# Predictions of a model fitted to DFT for known or invented materials (not calculations)

Within ML-r2SCAN+rVV10 with HSE06 band edges, monolayer MoSSe (S side down) on Ni(100) (remark: this method failed a lab check) is found to have an electron barrier height of 0.7 eV.
Within ML-r2SCAN+rVV10 with HSE06 band edges, the N(Te) defect in monoclinic Zn₂TeSe (Cm, no. 8) (remark: further charges may be stable) is found to have a (0/-1) thermodynamic transition level above the valence band edge of 0.0 eV.
Within ML-r2SCAN with HSE06 band edges, the V(O) defect in orthorhombic SnLa₂O₅ (Pbam, no. 55) (in the growth limit that most favours this defect) (remark: further charges may be stable) is found to have a formation energy with the Fermi level at midgap of -0.4 eV.
Within ML-hybrid DFT (HSE06), monoclinic Bi₃₁LuSr₁₆O₆₄ (Cm, no. 8) is found to have an estimated band gap Eg of 2.8 eV.
Within ML-r2SCAN with HSE06 band edges, the Hᵢ defect in orthorhombic Sn₇Ti₃O₂₀ (Cmmm, no. 65) (in the growth limit that most favours this defect) (remark: further charges may be stable) is found to have a formation energy with the Fermi level at midgap of -0.2 eV.
rhombohedral NbKSe₂ (R-3m, no. 166) was studied in ML-DFT (r2SCAN), where its estimated band gap Eg equals 0.0 eV.
Within ML-DFT (r2SCAN), hexagonal Zn₃PtRh₂Sc₃ (P-62m, no. 189) is found to have an ωp of 3.8 eV.
a WC(11-20) contact on IrF₃(01-12) was studied in ML-r2SCAN+rVV10 with HSE06 band edges (remark: this method failed a lab check), where its electron barrier height equals 2.3 eV.
Cs4ScCoHg2Cl12 (P21/c) was studied in ML-r2SCAN+U+rVV10, where its estimated band gap Eg equals 2.1 eV.
The Oᵢ defect in orthorhombic CuLi₅O₃ (Cccm, no. 66) was studied in an ML model of the study of a defect (r2SCAN, against HSE06's band edges) (remark: further charges may be stable), where its defect formation energy (DFE) with EF at the center of the band gap, under defect-favoring growth conditions equals 1.2 eV.
triclinic Co₄Nb₆Te₂O₂₁ (P1, no. 1) was studied in ML-r2SCAN+U, where its electron effective mass equals 5 m₀.
Cu(111) on SnO2(110) (rutile structure) was studied in ML-r2SCAN+rVV10 with HSE06 band edges, where its electron barrier height equals -0.1 eV.
orthorhombic UBiSe₃ (Pnma, no. 62) was studied in ML-DFT (r2SCAN), where its ωp equals 0.7 eV.
V(Fe) migration in hexagonal GaFeO₃ (P6₃/mmc, no. 194) (ion charge: 3, path: the easiest) was studied in ML-HSE06 on a learned potential's paths, where its E_mig equals 1.8 eV.
The (010) facet of monoclinic Al₂Er₂Li₂TeO₁₀ (P2₁/c, no. 14) was studied in ML-DFT (r2SCAN), where its γ_surf equals 1.4 J m⁻².
Within ML-DFT (r2SCAN), melt-quenched amorphous Si₁₉B₅₉H₂₂ (1.640 g/cm3) (remark: a learned potential made the glass) is found to have a static dielectric constant of 10.